crystal & functional & remark & valence offset (film less substrate) [eV] \\
\hline
ZrOS(110)/Gd₂O₃(110) heterojunction & ML-r2SCAN+rVV10 with HSE06 band edges & 4f levels left out & 1.35 \\
CdP₂(100)/SnO₂(100) heterojunction & ML-r2SCAN+rVV10 with HSE06 band edges & - & 2.72 \\